ML-r2SCAN+rVV10, averaged at 300 K gives SnCdKAs2 (P-1) a ⟨m_h*⟩ of 0.85 mₑ.